Formula; Theory; Remark; Young's modulus E [GPa]
amorphous Fe82B14Mg4 oxide; ML-r²SCAN+rVV10; a learned potential made the glass; 93
amorphous Ge35Sb11Te54; ML-r²SCAN+rVV10; a learned potential made the glass; 26
Si–Al–B–O–N glass (27.3 at.% Si, 8 at.% Al, 4.8 at.% B, 31.7 at.% O and 28.1 at.% N); ML-r²SCAN+rVV10; a learned potential made the glass; 151
LuAsTe glass (atomic ratio Lu:As:Te = 14:53:33); ML-r²SCAN+rVV10; a learned potential made the glass; 28
GeSiSe glass (atomic ratio Ge:Si:Se = 8:20:72); ML-r²SCAN+rVV10; a learned potential made the glass; 12
amorphous Ge38As32Te24Se6; ML-r²SCAN+rVV10; a learned potential made the glass; 33
Zr–La–Hf–O glass (25.8 at.% Zr, 6.2 at.% La, 2.4 at.% Hf and 65.6 at.% O); ML-r²SCAN+rVV10; a learned potential made the glass; 126
In–Ge–Si–Zn–O glass (22.1 at.% In, 8 at.% Ge, 4.6 at.% Si, 3.4 at.% Zn and 61.8 at.% O); ML-r²SCAN+rVV10; a learned potential made the glass; 94